lanthanum oxide (01-11) (P-3m1)/nickel fluoride (100) (P4_2/mnm) heterojunction by ML-r²SCAN+rVV10 with HSE06 band edges -> conduction band discontinuity ΔEc (positive if higher in La2O3) 0.85 eV